Surrogate-model predictions

## Zr5Ge3 (0001)/SrMg2Bi2 (0001)
ML-estimated r²SCAN+rVV10 results
remark: this method failed a lab check: work of separation
work of separation: 2.3 J/m²

## LuNiSb (110)/NaF (100)
ML-estimated r²SCAN+rVV10 results
work of separation: 0.7 J/m²